Sc5AsS5 (C2/m, #12) | ML-r2SCAN | vibrational contribution to the free energy at 200 K: 26 meV/atom
Cs3Rb3Ru4Br18 (P4/mmm, #123) | ML-r2SCAN+rVV10 | vibrational contribution to the free energy at 200 K: -19 meV/atom
MgZn2S3 (P42/mnm) | ML-r2SCAN | vibrational contribution to the free energy at 200 K: 23 meV/atom
Gd5Zr4Si5Ge3 (P222, #16) | ML-r2SCAN | vibrational contribution to the free energy at 200 K: 11 meV/atom
Mn3Cr2Ge3O12 (Ia-3d) | ML-r2SCAN+U | vibrational contribution to the free energy at 200 K: 61 meV/atom
RbAgSe (Cmc21, #36) | ML-r2SCAN | vibrational contribution to the free energy at 200 K: -30 meV/atom
CaFe2As2 (I4/mmm, #139) | ML-r2SCAN | vibrational contribution to the free energy at 200 K: 7 meV/atom
Na2Pb(CO3)2 (R-3) | ML-r2SCAN | vibrational contribution to the free energy at 200 K: 71 meV/atom
LaSbTeO6 (P-31c, #163) | ML-r2SCAN | vibrational contribution to the free energy at 200 K: 48 meV/atom
GdWO4Br (P-1, #2) | ML-r2SCAN | vibrational contribution to the free energy at 200 K: 38 meV/atom
CuPtPS2 (Cmc21, #36) | ML-r2SCAN | vibrational contribution to the free energy at 200 K: 31 meV/atom
TiMnAu4 (P4/mmm, #123) | ML-r2SCAN | vibrational contribution to the free energy at 200 K: -12 meV/atom
NaSc2B2HN4 (P3m1) | ML-r2SCAN | vibrational contribution to the free energy at 200 K: 101 meV/atom
Mn2ZrSnO6 (R3, #146) | ML-r2SCAN+U | vibrational contribution to the free energy at 200 K: 51 meV/atom
KZnAsO4 (R-3, #148) | ML-r2SCAN+U | vibrational contribution to the free energy at 200 K: 49 meV/atom
Y4LiBiS8 (R3m, #160) | ML-r2SCAN+rVV10 | vibrational contribution to the free energy at 200 K: 14 meV/atom
EuGa2Cl10 (P2/c, #13) | ML-r2SCAN+rVV10 | vibrational contribution to the free energy at 200 K: -1 meV/atom
MgHgSn2P4 (I-4, #82) | ML-r2SCAN+rVV10 | vibrational contribution to the free energy at 200 K: 16 meV/atom
Li5NCl2 (Immm, #71) | ML-r2SCAN | vibrational contribution to the free energy at 200 K: 46 meV/atom
Cs3BaI5 (Cm) | ML-r2SCAN+rVV10 | vibrational contribution to the free energy at 200 K: -46 meV/atom
RbHSeO4 (P21/c) | ML-r2SCAN | vibrational contribution to the free energy at 200 K: 79 meV/atom
ZrHfO4 (Cmmm, #65) | ML-r2SCAN | vibrational contribution to the free energy at 200 K: 55 meV/atom
Fe3O2F4 (P42/mnm, #136) | ML-r2SCAN+U | vibrational contribution to the free energy at 200 K: 47 meV/atom
CoIn2TiO6 (R3, #146) | ML-r2SCAN+U | vibrational contribution to the free energy at 200 K: 54 meV/atom
TiGe2O6 (C2/c) | ML-r2SCAN | vibrational contribution to the free energy at 200 K: 68 meV/atom
PaSc5C5 (Cm, #8) | ML-r2SCAN | vibrational contribution to the free energy at 200 K: 53 meV/atom
Y2Ti2SiO9 (C2/m, #12) | ML-r2SCAN | vibrational contribution to the free energy at 200 K: 67 meV/atom
Sc4Al2O9 (P-3c1, #165) | ML-r2SCAN | vibrational contribution to the free energy at 200 K: 70 meV/atom
CoIr2O4 (Fd-3m, #227) | ML-r2SCAN+U | vibrational contribution to the free energy at 200 K: 58 meV/atom
Mn2Ni5Al (P4/mmm, #123) | ML-r2SCAN | vibrational contribution to the free energy at 200 K: 27 meV/atom
Hf3SnO8 (C2/c) | ML-r2SCAN | vibrational contribution to the free energy at 200 K: 57 meV/atom
PbSnTeSe (R3m, #160) | ML-r2SCAN | vibrational contribution to the free energy at 200 K: -33 meV/atom